Surrogate-model predictions

According to ML-r2SCAN+rVV10, Sm2O2S(0001) with a WSe2(0001) overlayer has an ideal work of separation (W_sep) of 0.4 J/m2.